Crystal; Symmetry; Method; Remark; Result
La₆Sb₂C; P2₁/c; ML-r2SCAN; -; predicted band gap 0.00 eV
Al3BW4Au4O24; Cc; ML-PBEsol; -; bulk modulus K 59 GPa
Cu(111)–ZnWO₄(010) (wolframite structure) interface; -; ML-r2SCAN+rVV10 with HSE06 band edges; -; E_c − E_F at the interface 0.67 eV
amorphous Co76B17Mo7; -; ML-r2SCAN; a learned potential made the glass; E_form 0.08 eV atom⁻¹
NaSbBr₂F₄; P4₂/m; ML-r2SCAN+rVV10; -; predicted band gap 3.06 eV
amorphous aluminum hafnium barium lanthanum oxynitride (Al₀.₄₃Hf₀.₃₁Ba₀.₂La₀.₀₆O₁.₀₉₃N₀.₃₀₈); -; ML-r2SCAN+rVV10; a learned potential made the glass; Young's modulus (Y) 100 GPa
Au(001)–SrMoO₄(112) (scheelite structure) interface; -; ML-r2SCAN+rVV10; this method failed a lab check; work of interfacial separation per unit area 0.57 J m⁻²
monolayer MoSi2N4 on Re(10-10); -; ML-r2SCAN+rVV10; -; work per unit area to rigidly separate the interface 0.53 J m⁻²